Machine-learning estimates for real and hypothetical materials:

Q: What does ML-r2SCAN meta-GGA give for KVB2O6 in Cmc21?
A: The m_h is 4 m₀.

Q: What does ML-r²SCAN+U give for the calcium nickel molybdenum oxide CaNiMo₂O₆ in P4₂/nmc?
A: The m_h is 2.8 m₀.

Q: What does ML-r²SCAN+rVV10 give for C18H16CoN14O2 in P-1?
A: The m_h is 18 m₀.

Task: estimate the ML-r²SCAN+rVV10 result for the bismuth cadmium bromide BiCd₃Br₃ in Pm.
Answer: m_h 0.4 m₀

Task: estimate the ML-r²SCAN+rVV10 result for the zinc beryllium sulfide ZnBeS₂ in Pna2₁.
Answer: m_h 1.0 m₀

Task: estimate the ML-r2SCAN meta-GGA result for Dy₃BO₆ in Cmc2₁.
Answer: m_h 1.9 m₀

Q: What does ML-r2SCAN meta-GGA give for RbKHfO3 in C2/c?
A: The m_h is 3 m₀.

Q: What does ML-r²SCAN+rVV10 give for Er(OH)Se in P21/c?
A: The m_h is 0.8 m₀.